Formula & Space group & Method & Zero-frequency electronic refractive index \\
\hline
ZrPrSr$_{4}$B$_{3}$O$_{12}$ & P1, triclinic & ML-r2SCAN shifted to the HSE06 gap & 1.77 \\
Ca2SF2 & P-3m1 & ML-r2SCAN shifted to the HSE06 gap & 1.83 \\
PuScSrO$_{6}$ & P$\bar{3}$1c, trigonal & ML-r2SCAN shifted to the HSE06 gap + spin-orbit coupling & 2.09 \\
W$_{2}$Pb$_{3}$Sn$_{3}$O$_{12}$ & Cc, monoclinic & ML-r2SCAN shifted to the HSE06 gap & 2.54 \\
Ca2FeNbO6 & I4/m & ML-r2SCAN+U shifted to the HSE06 gap & 2.15 \\
V$_{3}$ScO$_{9}$ & P2$_{1}$/m, monoclinic & ML-r2SCAN shifted to the HSE06 gap & 2.15 \\
NpCa$_{2}$Rb$_{3}$S$_{6}$ & Amm2, orthorhombic & ML-r2SCAN+rVV10 shifted to the HSE06 gap & 2.14 \\
Rb2Al2O(SmO3)2 & P21/c & ML-r2SCAN shifted to the HSE06 gap & 1.76 \\
Ca2CoMoPbF11 & P-1 & ML-r2SCAN+U shifted to the HSE06 gap & 1.594 \\
Zr$_{3}$Sr$_{5}$O$_{13}$ & P6$_{3}$/m, hexagonal & ML-r2SCAN shifted to the HSE06 gap & 1.83 \\
Pt$_{2}$MgS$_{3}$ & P4$_{1}$2$_{1}$2, tetragonal & ML-r2SCAN shifted to the HSE06 gap & 2.87 \\
KNO$_{3}$ & P2$_{1}$/c, monoclinic & ML-r2SCAN shifted to the HSE06 gap & 1.561 \\
Pb3(AsO4)Br3 & R3m & ML-r2SCAN shifted to the HSE06 gap + spin-orbit coupling & 2.09 \\
Y2FeSn2Se6 & P42/m & ML-r2SCAN+rVV10 shifted to the HSE06 gap & 3.08 \\
DyAsTe & Pnma, orthorhombic & ML-r2SCAN+rVV10 shifted to the HSE06 gap & 4.18 \\
C$_{8}$H$_{8}$Cu$_{2}$W$_{4}$P$_{4}$O$_{13}$ & P$\bar{1}$, triclinic & ML-r2SCAN+rVV10 shifted to the HSE06 gap & 2.03 \\